Estimates, from a fitted model

For each compound: ML-estimated band gap [electronvolts]; ML-estimated Young's modulus [GPa]; ML-estimated static dielectric constant ε_s; ML-estimated volume per atom [Å³]; ML-estimated heat conductivity [W m⁻¹ K⁻¹]
Cr2Se4Hg0.3Cd0.7 1.01, 69, 12.9, 22.2, 2.17
Pr2Bi2WO9 2.99, 125, 41.1, 14.35, 1.03
Bi1.7Sc0.3Se3 0.46, 52, 79, 27.7, 0.76
In2BiGaSe6 1.45, 42.9, 22.4, 27.2, 0.57
K2Ga2Te5 1.32, 25.3, 11.2, 34.2, 0.87
PbMo0.3W0.7O4 3.62, 63, 28.9, 14.90, 1.32
Ba4HgLa6S14 2.73, 73, 19.4, 26.4, 0.82
LiInGe2O6 4.51, 130, 8.7, 11.93, 6.3
TeMo2S2.96O0.04 (P6_3/mmc, No. 194) 1.55, 90, 14.0, 19.35, 21.3
CsSnCl2.23Br0.77 2.46, 25.1, 27.6, 35.2, 0.62
VNi6PS5Cl4 1.11, 68, 10.0, 17.53, 2.77
Mn0.86Cd0.14O 3.09, 137, 18.2, 11.49, 3.98
FeCl3O9 3.00, 33.5, 6.4, 14.56, 2.47
P2Se2.76S0.24 2.34, 28.3, 9.4, 25.4, 1.49
Cu2TeS3 1.32, 58, 12.5, 19.85, 1.80
Sr2Cd0.8Ca0.2TeO6 (P2_1/c, No. 14) 3.98, 136, 14.5, 13.62, 1.73
Bi2Te1.857S1.0735Se0.0685 0.30, 47.8, 85, 31.0, 0.75
BaCdSnSe4 2.22, 38.0, 10.5, 31.1, 0.72
TaAg3Se4 2.26, 25.5, 5.7, 27.7, 0.97
CuFe0.95Mn0.05O2 (R-3m, No. 166) 1.30, 126, 16.1, 11.34, 6.3
Cu1.93Zn0.98Si1.03Se3.2S0.8 2.38, 79, 9.6, 20.6, 1.53
Lu0.1Pr0.9VO4 (I4_1/amd, No. 141) 3.43, 114, 11.6, 14.53, 6.7
Cu4BiB3SO9 2.33, 76, 9.9, 12.00, 1.27
PbSrBiO4 2.11, 73, 29.1, 17.08, 1.22